These calculated values have been blurred a little, so none is exact.

The table lists the approximate DFT-r2SCAN Q_d for vacancy-assisted diffusion of substitutional Ga on Ni sites in Ni as about 2.11 eV.
For reference, the approximate DFT-r2SCAN Q_d for vacancy-assisted diffusion of substitutional Ge on Rh sites in Rh is 2.7 eV.
For reference, the approximate DFT-r2SCAN Q_d for vacancy-assisted diffusion of substitutional Co on Ru sites in Ru is 5.0 eV.
For vacancy-assisted diffusion of substitutional Ag on Cu sites in Cu, the Q_d at the approximate DFT-r2SCAN level of theory is about 1.7 eV.
For vacancy-assisted diffusion of substitutional Mn on Nb sites in Nb, we find the approximate DFT-r2SCAN Q_d to be 3.53 eV.
